Predictions of a model fitted to DFT (not calculations):

crystal  space group  functional  predicted energy band gap [eV]
Si3GeSe8  P42/mnm  ML-r2SCAN+rVV10  1.55